Te-Ga-Se-Si glass (15 at.% Ga, 6 at.% Se and 5 at.% Si, balance Te) was studied in an ML model of a learned potential, where its density ρ equals 5.26 g/cc.

the Ge/Al$_{0.5}$In$_{0.5}$P interface grown on GaAs(001) was studied in ML-HSE06 + SOC (remark: this method failed a lab check), where its VBM of Ge relative to In$_{0.5}$Al$_{0.5}$P equals 1.32 eV.

Zn$_{2}$SbN$_{3}$ in Cc, No. 9 was studied in ML-r2SCAN, where its ion-clamped dielectric constant (r²SCAN) equals 7.72.

amorphous W68La26Ir6 oxide was studied in ML-r2SCAN+rVV10 (remark: a learned potential made the glass), where its density ρ equals 6.08 g/cc.